Machine-learning estimates, not calculations

Task: estimate the estimated HSE06 result for a Na interstitial next to a Mn-for-Ga substitution (Na_{i}–Mn_{Ga}) in gallium nitride (remark: shallow levels aren't counted).
Answer: transition level ε(+/0) measured from the VBM 1.14 eV

Task: estimate the ML-predicted r2SCAN result for H interstitial migration in bixbyite indium oxide (charge state +1).
Answer: migration barrier 0.87 eV

Q: What does ML-estimated HSE06 give for a Si interstitial next to a substitutional C dopant (Si_{i}–C_{Si}) in silicon?
A: The binding energy (positive = bound) for C_{Si}^{0} + Si_{i}^{2+} → (C_{Si}-Si_{i})^{2+} is 0.77 eV.

Q: What does ML-HSE06 give for Nb on Sc's site next to Si on Sc's site in cubic Sc2O3 [Ia-3]?
A: The binding energy (positive = bound) for Nb_{Sc}^{0} + Si_{Sc}^{+} → (Nb_{Sc}-Si_{Sc})^{+} is 0.26 eV.

Task: estimate the ML-predicted r2SCAN result for Ge interstitial migration in cadmium telluride (charge state +4).
Answer: migration barrier 1.31 eV

Q: What does ML-HSE06 give for a Cu interstitial next to a Nb-for-Al substitution (Cu_{i}–Nb_{Al}) in corundum (alumina) (remark: shallow levels aren't counted)?
A: The transition level ε(+/0) measured from the VBM is 6.34 eV.

Task: estimate the estimated HSE06 result for a vacancy on the Al sublattice next to a Fe-for-Al substitution (V_{Al}–Fe_{Al}) in aluminum nitride.
Answer: binding energy (positive = bound) for Fe_{Al}^{0} + V_{Al}^{0} → (Fe_{Al}-V_{Al})^{0} 0.27 eV

Q: What does estimated HSE06 give for a Na interstitial next to a substitutional In dopant (Na_{i}–In_{C}) in carbon [Fd-3m, No. 227]?
A: The binding energy (positive = bound) for In_{C}^{-} + Na_{i}^{+} → (In_{C}-Na_{i})^{0} is 1.56 eV.

Task: estimate the estimated r2SCAN result for N migration by the interstitial mechanism in HfSiO4 [I41/amd] (zircon-type, charge +1).
Answer: migration barrier 1.87 eV

Q: What does estimated HSE06 give for a vanadium-for-Ge substitution next to a N-for-Ge substitution in zinc-blende Si0.5Ge0.5 [F-43m, No. 216] (ordered alloy structure)?
A: The binding energy (positive = bound) for N_{Ge}^{+} + vanadium_{Ge}^{-} → (N_{Ge}-vanadium_{Ge})^{0} is 0.69 eV.

Q: What does surrogate HSE06 give for a Se-for-O substitution next to a B-for-Si substitution (Se_{O}–B_{Si}) in alpha-quartz silica (remark: shallow levels aren't counted)?
A: The transition level ε(3+/+) measured from the VBM is 0.55 eV.

Task: estimate the ML-HSE06 result for Te on O's site next to interstitial O in HfO2 [Pca21].
Answer: binding energy (positive = bound) for EF at the CBM 0.56 eV

Task: estimate the ML-estimated r2SCAN result for vacancy-mediated Se diffusion on the N sublattice in rock-salt zirconium nitride.
Answer: migration barrier 3.87 eV

Task: estimate the ML-predicted HSE06 result for a Sr-for-Ce substitution next to a B-for-Ce substitution (Sr_{Ce}–B_{Ce}) in fluorite ceria (remark: shallow levels aren't counted).
Answer: transition level ε(+/0) measured from the VBM 0.83 eV

Task: estimate the estimated HSE06 result for antisite Zn on the Ga sublattice next to a Se-for-O substitution (Zn_{Ga}–Se_{O}) in IGZO [P2/m, No. 10] (ordered alloy structure).
Answer: binding energy (positive = bound) for neutral defects 1.12 eV

Task: estimate the estimated HSE06 result for a Zn-for-Hf substitution next to a K-for-Hf substitution (Zn_{Hf}–K_{Hf}) in ordered Hf0.5Zr0.5O2 [Pc, No. 7] (ordered alloy structure).
Answer: binding energy (positive = bound) for K_{Hf}^{+} + Zn_{Hf}^{0} → (K_{Hf}-Zn_{Hf})^{+} 1.64 eV